Estimates for ideal, clean interfaces

We ran estimated r²SCAN+rVV10 on P6/mmm TaB2(10-11) on I4/mmm BaO2(001) (remark: this method failed a lab check: work of separation) and found that its interfacial work of separation is 0.7 J/m2. When the NdCd(111)/KBr(100) interface is calculated with estimated r²SCAN+rVV10 (remark: this method failed a lab check: work of separation), the interfacial work of separation is 0.4 J/m2. We ran estimated r²SCAN+rVV10 on the SiTe2(0001)/Mo2N(101) interface and found that its interfacial work of separation is 2.9 J/m2. When B-terminated HfB2(0001) with a Mg(0001) overlayer is calculated with estimated r²SCAN+rVV10 (remark: this method has passed no lab check, and failed one on pairs that react), the interfacial work of separation is 3.7 J/m2. When the Mo2C(101)/YPO4(100) interface is calculated with estimated r²SCAN+rVV10 (remark: this method failed a lab check: work of separation), the interfacial work of separation is 1.3 J/m2. When the CoAl(100)/AgAlSe2(110) interface is calculated with estimated r²SCAN+rVV10 (remark: this method failed a lab check: work of separation), the interfacial work of separation is 3 J/m2. When the Co2Si(101)/WN(10-10) interface is calculated with estimated r²SCAN+rVV10, the interfacial work of separation is 2.8 J/m2. We ran estimated r²SCAN+rVV10 on Mo5Si3(101) with a La(001) overlayer (remark: this method has passed no lab check, and failed one on pairs that react) and found that its interfacial work of separation is 3.3 J/m2. We ran estimated r²SCAN+rVV10 on C2/m Hf2Te(001) on Cmcm ZrGe2(001) and found that its interfacial work of separation is 1.7 J/m2. When the CuSe2(010)/LaP(100) interface is calculated with estimated r²SCAN+rVV10 (remark: this method failed a lab check: work of separation), the interfacial work of separation is 0.8 J/m2. When the Cs2TeBr6(100)/CaTiO3(010) interface is calculated with estimated r²SCAN+rVV10, the interfacial work of separation is 0.2 J/m2. When the Pt(111)/ZrGe2(010) interface is calculated with estimated r²SCAN+rVV10, the interfacial work of separation is 4.1 J/m2. When the BeTe(110)/PdSe2(001) interface is calculated with estimated r²SCAN+rVV10, the interfacial work of separation is 0.3 J/m2. When the Ru2B3(10-11)/NbAu2(10-11) interface is calculated with estimated r²SCAN+rVV10, the interfacial work of separation is 3.7 J/m2. When the SrAg5(0001)/AlGaAs2(100) [zincblende (110)] interface is calculated with estimated r²SCAN+rVV10 (remark: this method failed a lab check: work of separation), the interfacial work of separation is 1.3 J/m2. When the HoRh(110)/Zr(0001) interface is calculated with estimated r²SCAN+rVV10, the interfacial work of separation is 3.2 J/m2.